1. Y3Mg3Zn2In [P-62m]: ML-DFT-r2SCAN Im ε$_{inter}$ at ħω = 5 eV 6.2